Output of a DFT surrogate for known or invented materials (not first-principles results)

According to ML-r2SCAN, Na₂Al₂O₃F₂ (C2/m, No. 12) has a mh* of 2.44 m_0.